Re: ML-estimated volume per atom of Th4B2N4O5
It's 13.89 Å³.